Surrogate-model predictions

[ML-estimated r²SCAN+rVV10] cubic V3Sn(100) grown on HfO2(001) [Pbca] (remark: this method failed a lab check: work of separation): work of separation (WoS) = 2.7 J m-2